Calculated results with some random noise added

silicon, complex of germanium replacing a silicon atom and an extra, interstitial silicon atom; approximate HSE06; 0/-1 level, VBM-referenced 1.09 eV
hexagonal La2O3, single O vacancy next to the Hf_La substitutional defect; approximate HSE06; ε(+3/+2) referenced to the valence band edge 4.17 eV